None of the values below was calculated or measured; each is a machine-learned estimate of what the named method would yield. Some random noise has been added.

Q: What is the ML-r2SCAN work of separation for V(110)/rhombohedral perovskite-type LaAlO3(11-20) with B impurities at 1.1e15 cm⁻² between film and substrate (remark: not checked against measurements)? A: 1.25 J/m².
We report the ML-r2SCAN+rVV10 work of separation after relaxation for zircon-type HfSiO4(100) covered first with Al at 5.1 atoms per nm² and then with Ni(111) (remark: this method failed a lab check: a work of adhesion's change between two substrates) as 1.27 J/m2.
Q: What is the ML-r2SCAN+rVV10 relaxed separation work for Sb(0001) in contact with Si-ended W5Si3-type W5Si3(110) across an interface containing 1.1e15 atoms/cm² of N (remark: this method has passed no lab check, and failed one on pairs that react)? A: 0.5 J/m2.
For a system consisting of a layer of Pt(111) on a substrate of α-cristobalite-type SiO2(001) with P at a dose of 8.3e14 cm^-2 sandwiched between them (remark: not checked against measurements), the ML-r2SCAN relaxed adhesion energy (work per area to split the interface, minimized over which surface keeps the impurity) is 1.3 J/m².
Within the ML-r2SCAN approximation, the relaxed adhesion energy (work per area to split the interface, minimized over which surface keeps the impurity) for FeB-type TiSi(001) coated with Al3Sc(111), with 5.0 atoms of B per square nanometre at the boundary (remark: not checked against measurements) takes the value 2.43 J/m2.
